Values estimated by a neural network (not simulated directly):

Task: estimate the ML-r²SCAN+rVV10 with HSE06 band edges result for Pb<sub>3</sub>O<sub>4</sub>(100) on a monoclinic TiS<sub>2</sub>(11-1) substrate.
Answer: valence band step from TiS<sub>2</sub> to Pb<sub>3</sub>O<sub>4</sub> -0.75 eV